These calculated values have been blurred a little, so none is exact

approximate HSE06 predicts that the boron-sulfur pair (B_Si–S_C) in 4H-silicon carbide (space group P63mc, no. 186) has a complex binding energy (B_Si[-1] + S_C[+1] -> (B_Si–S_C)[0], positive = bound) of 1.82 eV. approximate HSE06 gives the chlorine-vacancy pair (Cl_S–v_S) in 2H-molybdenum disulfide a complex binding energy (Cl_S[0] + v_S[-1] -> (Cl_S–v_S)[-1], positive = bound) of 0.56 eV. approximate HSE06 predicts that C on O's site next to Cl on O's site in α-Al2O3 (space group R-3c) has a complex binding energy (C_O[-1] + Cl_O[+1] -> (C_O–Cl_O)[0], positive = bound) of 1.05 eV. approximate HSE06 predicts that the lithium-lithium pair (Li_Ga–Li_Ga) in beta-gallium oxide has a complex binding energy (Li_Ga[-1] + Li_Ga[0] -> (Li_Ga–Li_Ga)[-1], positive = bound) of 1.16 eV. approximate HSE06 predicts that the fluorine-lithium pair (F_O–Li_Be) in wurtzite beryllium oxide (space group P63mc, no. 186) has a complex binding energy (F_O[+1] + Li_Be[-1] -> (F_O–Li_Be)[0], positive = bound) of 1.11 eV. approximate HSE06 gives Sc on Hf's site next to W on Hf's site in monoclinic HfO2 (space group P21/c) a complex binding energy (Sc_Hf[-1] + W_Hf[+1] -> (Sc_Hf–W_Hf)[0], positive = bound) of 0.1 eV. approximate HSE06 predicts that the scandium-vacancy pair (Sc_Ga–v_N) in hexagonal gallium nitride has a complex binding energy (Sc_Ga[0] + v_N[+3] -> (Sc_Ga–v_N)[+3], positive = bound) of -0.12 eV. approximate HSE06 gives C on O's site next to interstitial H in bixbyite In2O3 (space group Ia-3) a complex binding energy (C_O[+2] + H_i[+1] + 2 e⁻ -> (C_O–H_i)[+1], positive = bound) of 0.95 eV. approximate HSE06 predicts that the indium-vacancy pair (In_Ge–v_Ge) in diamond-cubic germanium (space group Fd-3m, no. 227) has a complex binding energy (In_Ge[-1] + v_Ge[-1] -> (In_Ge–v_Ge)[-2], positive = bound) of 1.61 eV. approximate HSE06 gives N on O's site next to a vacancy of O in ZrSiO4 (space group I41/amd) (remark: N_O–v_O(+4) may not be converged) a complex binding energy (N_O[+2] + v_O[+2] -> (N_O–v_O)[+4], positive = bound) of -0.48 eV. approximate HSE06 gives Be on Ga's site next to a vacancy of Sb in zinc-blende GaSb (space group F-43m) (remark: v_Sb can rearrange into a lower defect) a complex binding energy (Be_Ga[-1] + v_Sb[+1] -> (Be_Ga–v_Sb)[0], positive = bound) of 0.25 eV. approximate HSE06 predicts that the magnesium-vacancy pair (Mg_Ti–v_O) in tetragonal strontium titanate (remark: sensitive to the host's soft mode; the perfect host can distort, which the reference lacks; the host may rearrange around Mg_Ti–v_O(+2); the host may rearrange around Mg_Ti(0)) has a complex binding energy (Mg_Ti[0] + v_O[+2] -> (Mg_Ti–v_O)[+2], positive = bound) of -0.18 eV. approximate HSE06 predicts that the boron-hydrogen pair (B_Ga–H_i) in zinc-blende gallium arsenide has a complex binding energy (neutral defects, positive = bound) of 1.37 eV. approximate HSE06 gives the carbon-fluorine pair (C_O–F_i) in quartz (silica) (space group P3221, no. 154) (remark: C_O–F_i can rearrange into a lower defect; F_i can rearrange into a lower defect) a complex binding energy (C_O[0] + F_i[-1] -> (C_O–F_i)[-1], positive = bound) of 1.48 eV. approximate HSE06 gives the hafnium-vacancy pair (Hf_Y–v_Y) in cubic yttrium oxide (remark: the host may rearrange around Hf_Y–v_Y(+2); the host may rearrange around v_Y(+1)) a complex binding energy (Hf_Y[+1] + v_Y[+1] -> (Hf_Y–v_Y)[+2], positive = bound) of 0.34 eV. approximate HSE06 predicts that the hafnium-titanium pair (Hf_Al–Ti_Al) in wurtzite aluminum nitride (space group P63mc, no. 186) has a complex binding energy (E_F at midgap, positive = bound) of -0.41 eV. approximate HSE06 gives In on Sn's site next to Nb on Sn's site in rutile SnO2 (space group P42/mnm) a complex binding energy (neutral defects, positive = bound) of 2.46 eV. approximate HSE06 predicts that the tellurium-zinc pair (Te_P–Zn_Ga) in 3C-gallium phosphide has a complex binding energy (Te_P[+1] + Zn_Ga[-1] -> (Te_P–Zn_Ga)[0], positive = bound) of 0.36 eV. approximate HSE06 gives the carbon-cadmium pair (C_P–Cd_In) in zinc-blende indium phosphide (remark: C_P–Cd_In can rearrange into a lower defect) a complex binding energy (C_P[-1] + Cd_In[-1] -> (C_P–Cd_In)[-2], positive = bound) of -0.65 eV. approximate HSE06 predicts that the silicon-yttrium pair (Si_Zr–Y_Zr) in monoclinic zirconia (remark: the host may rearrange around Si_Zr–Y_Zr(+1)) has a complex binding energy (Si_Zr[+1] + Y_Zr[0] -> (Si_Zr–Y_Zr)[+1], positive = bound) of 0.7 eV. approximate HSE06 gives the boron-tin pair (B_Ge–Sn_Ge) in zinc-blende SiGe (modeled as an ordered alloy) (remark: B_Ge–Sn_Ge(-1) can rearrange into a lower defect; Sn_Ge(0) can rearrange into a lower defect) a complex binding energy (neutral defects, positive = bound) of -0.27 eV. approximate HSE06 predicts that the boron-vacancy pair (B_Si–v_O) in disilicon dinitride oxide (space group Cmc21, no. 36) has a complex binding energy (B_Si[-1] + v_O[+2] -> (B_Si–v_O)[+1], positive = bound) of 4.32 eV. approximate HSE06 predicts that the germanium-tellurium pair (Ge_Si–Te_Si) in diamond cubic silicon (space group Fd-3m, no. 227) has a complex binding energy (Ge_Si[0] + Te_Si[+2] -> (Ge_Si–Te_Si)[+2], positive = bound) of 0.09 eV. approximate HSE06 gives the niobium-oxygen pair (Nb_W–O_Se) in 2H-tungsten diselenide a complex binding energy (E_F at the VBM, positive = bound) of 0.59 eV.